# Predictions of a model fitted to DFT (not simulated directly)

ML-r2SCAN run on ordered Mg0.5Zn0.5Pt3 [P4/mmm, no. 123] finished: single-crystal elastic constant C12 = 184 GPa